Estimated by a model fitted to DFT

formula  space group  case  functional  remark  result
zinc-blende ZnTe  -  nearest-neighbor pair of substitutional potassium on the zinc sublattice and fluorine on the tellurium site  ML-predicted HSE06  -  complex binding energy with E_F at the valence band's top 1.37 eV
θ-Al2O3  -  one In atom in place of a host Al atom and Li occupying one Al site on neighbouring sites  surrogate HSE06  shallow levels aren't counted  E(0/-1) − E_VBM 1.14 eV
hexagonal La2O3  P-3m1  complex of substitutional Te on the O sublattice and an Y atom occupying a La site  estimated HSE06  shallow levels aren't counted  transition level above valence band (+4/+2) 1.19 eV
α-quartz SiO2  P3221  Te occupying one O site paired with Hf occupying one Si site at nearest-neighbour distance  estimated HSE06  shallow levels aren't counted  transition level above valence band (+4/+3) 0.32 eV
monoclinic HfO2  P21/c  S on the O site beside substitutional Na on the Hf sublattice  estimated HSE06  shallow levels aren't counted  transition level above valence band (+1/-1) 2.42 eV
diamond cubic Si  -  one Cr atom in an interstitial position in the first coordination shell of an extra N atom between lattice sites  surrogate HSE06  -  energy gain upon Cr_i(+1) + N_i(-1) → Cr_i–N_i(0) 1.89 eV
W  -  Mn_W–V_W complex, bcc  surrogate r2SCAN  -  migration barrier 1.96 eV
C  Fd3̄m  vanadium at an interstitial site paired with a substitutional sulfur impurity  ML-predicted HSE06  -  binding energy E_b (positive = bound) for (S_{C}–vanadiumᵢ)′ from S_{C}× + vanadiumᵢ′ 3.48 eV
wurtzite AlN  P63mc  1NN complex of one Mg atom in place of a host Al atom with Sc substituting for Al  ML-estimated HSE06  -  binding energy of the pair in charge state -1 0 eV
cubic In2O3  -  complex of cadmium on the indium site and a vacancy on the indium site  ML-predicted HSE06  -  binding energy (positive if they attract) (Fermi level at the conduction band's bottom) -1.05 eV
β-Si3N4  -  Li at a site normally held by Si as a nearest neighbour of the Na_i defect  surrogate HSE06  shallow levels aren't counted  position of the 0/-1 level above the VBM 1.26 eV
SiC  F-43m  Cu(i) with charge 0, 3C  ML-predicted HSE06  -  migration energy 1.52 eV
zinc-blende BAs  -  -2 state of Cu on the B site paired with a B vacancy  ML-estimated r2SCAN  -  rate-limiting migration barrier 3.28 eV
germanium  -  aluminum on the germanium site paired with an extra, interstitial nitrogen atom  ML-predicted HSE06  -  Fermi-level-dependent binding energy at mid-gap 0.95 eV
rock-salt MgO  -  Ni_Mg substitution beside Ge replacing a Mg atom  ML-predicted HSE06  -  binding energy (positive if they attract) (Fermi level at mid-gap) 0.16 eV
InGaZnO4  P2/m  substitutional O on the In sublattice beside La replacing a Ga atom, an ordered alloy  ML-estimated HSE06  shallow levels aren't counted  transition level for 0/-1 relative to the VBM 2.31 eV
GaN  P63mc  interstitial Pd atom, q = +3, wurtzite  ML-estimated HSE06  -  migration barrier 1.31 eV
CaF2  Fm-3m  Mg on Ca's site next to Te on F's site  ML-predicted HSE06  -  binding energy of the pair in charge state +1 1.07 eV
monoclinic ZrO2  -  +1 state of N on interstitial sites  ML-HSE06  -  migration barrier 2.55 eV
LaAlO3  R-3c  Be migration by the interstitial mechanism, rhombohedral, charge +2  surrogate r2SCAN  -  rate-limiting migration barrier 1.3 eV
quartz-type GeO2  -  first-neighbour pair formed by interstitial Be and the S-on-O substitution  ML-estimated HSE06  -  binding energy for all-neutral constituents 0.46 eV
zinc-blende GaAs  -  complex of Ga on the As sublattice and C at an interstitial site at nearest-neighbour separation  ML-HSE06  shallow levels aren't counted  +1/0 thermodynamic level below the CBM 1.22 eV
tetragonal rutile SnO2  -  substitutional S on the O sublattice paired with a N atom at an interstitial site  ML-HSE06  -  binding energy (positive if they attract) (S_O(+2) + N_i(+1) → S_O–N_i(+3)) 0.69 eV
hafnon, HfSiO4  -  nearest-neighbor pair of Si replacing a Hf atom and substitutional Mg on the Si sublattice  ML-predicted HSE06  -  equilibrium binding energy at mid-gap 0.97 eV
β-Ga2O3  -  single Cl atom replacing O in the first coordination shell of one F atom in an interstitial position  estimated HSE06  -  binding energy of the +2 complex 0.04 eV
cubic Y2O3  Ia-3  Ca_Y-Se_O pair  estimated HSE06  -  charge-neutral pair binding energy 1.56 eV
sinoite (Si2N2O)  -  C_N-Ti_Si pair  ML-estimated HSE06  shallow levels aren't counted  (+1/0) level measured from the valence band maximum 0.32 eV
Mo  Im-3m  Li hopping via vacancies, bcc, on Mo's site, paired with a vacancy of Mo  ML-predicted r2SCAN  -  rate-limiting migration barrier 1.34 eV
SiGe, ordered as zinc blende (the real alloy is random)  -  substitutional Al on the Ge site as a nearest neighbour of B at a site normally held by Ge  ML-estimated HSE06  -  binding energy (positive if they attract) (Fermi level at mid-gap) -0.27 eV
litharge-type SnO  -  Sr(i) in the +2 charge state  ML-HSE06  -  migration barrier 0.81 eV
bulk 2H-WS2  -  first-neighbour pair formed by interstitial O and substitutional La on the W site  surrogate HSE06  -  binding energy, neutral complex from neutral partners 0.85 eV
ceria (CeO2)  Fm-3m  one Be atom in an interstitial position as a nearest neighbour of Si at a site normally held by Ce  ML-estimated HSE06  -  binding energy (positive if they attract) (Si_Ce(0) + Be_i(0) → Si_Ce–Be_i(0)) 1.3 eV